Neural-network predictions for possibly hypothetical materials (not first-principles results).

With ML-HSE06, we obtain for As₄GeMg₂Sn (I4̄, no. 82) a high-frequency dielectric constant of 9.3.